Estimates only: a machine-learned model predicted what each named method would give, and no value below is a calculation or measurement. Some random noise has been added.

Q: What is the surrogate HSE06 hybrid DFT E_bind for neutral pair from neutral constituents (positive = bound) for a defect pair of a niobium interstitial and a substitutional scandium dopant (Nb_i–Sc_Si) in elemental silicon-I? A: 2.5 eV.
Surrogate HSE06 hybrid DFT puts the interstitial-to-cluster binding energy for Mo at an interstitial site attached to a vacancy with three C on neighbouring lattice sites in α-germanium (remark: all defects neutral) at about 4.8 eV.
According to surrogate HSE06 hybrid DFT, the incremental binding energy (separate cluster and interstitial minus the combined complex, all neutral) for the Al interstitial bound to the vacancy-centred Be3V cluster in Si equals about 3.5 eV.
For an Au_{i}-Y_{Si} pair in Si, the binding energy (positive if they attract) (between neutral defects) expected from surrogate HSE06 hybrid DFT is 1.8 eV.
Surrogate HSE06 hybrid DFT neutral-interstitial binding energy for interstitial O trapped by a monovacancy with one P substituted in its first shell in Si: 2.5 eV.
Turning to the Sr–Hf complex ($\mathrm{Sr_{Si}}$–$\mathrm{Hf_{Si}}$) in zinc-blende Si$_{0.5}$Ge$_{0.5}$ (alloy in an ordered configuration), the surrogate HSE06 hybrid DFT binding energy (positive if they attract) (between neutral defects) amounts to about 1.0 eV.
